# Predictions of a model fitted to DFT for materials that may not exist

Task: estimate the ML-r2SCAN+rVV10 with HSE06 band edges result for Zr3GeO8 (101) (I-42m) on a LaRhO3 (100) (Pnma) substrate, fit 3.
Answer: ΔE_v (Zr3GeO8 relative to LaRhO3) -1.7 eV

Q: What does ML-r2SCAN+rVV10 with HSE06 band edges give for RbErS2 (10-14) (R-3m) on an AlGa3N4 (010) (Cm) [wurtzite (11-20)] substrate (remark: 4f levels left out)?
A: The ΔE_v (RbErS2 relative to AlGa3N4) is 0.2 eV.

Q: What does ML-r2SCAN+rVV10 with HSE06 band edges give for Ga2Te5 (121) (I4/m) on a SrTiO3 (110) (Pm-3m) substrate?
A: The ΔE_v (Ga2Te5 relative to SrTiO3) is 2.3 eV.

Q: What does ML-r2SCAN+rVV10 with HSE06 band edges give for I4/m CsAgO(101) on Fm-3m Na2O(111)?
A: The ΔE_v (CsAgO relative to Na2O) is -0.2 eV.

Task: estimate the ML-r2SCAN+rVV10 with HSE06 band edges result for AlP (110) (F-43m) on an InSe (0001) (P63/mmc) substrate.
Answer: ΔE_v (AlP relative to InSe) -0.5 eV

Task: estimate the ML-r2SCAN+rVV10 with HSE06 band edges result for KErS2 (0001) (R-3m) on a CaI2 (0001) (P-3m1) substrate (remark: 4f levels left out).
Answer: ΔE_v (KErS2 relative to CaI2) 3.8 eV

Q: What does ML-r2SCAN+rVV10 with HSE06 band edges give for ZrO2 (001) (P42/nmc) on an AlP (110) (F-43m) substrate?
A: The ΔE_v (ZrO2 relative to AlP) is -3.2 eV.

Q: What does ML-r2SCAN+rVV10 with HSE06 band edges give for YN (100) (Fm-3m) on a RbHoO2 (10-14) (R-3m) substrate (remark: 4f levels left out)?
A: The ΔE_v (YN relative to RbHoO2) is 2.4 eV.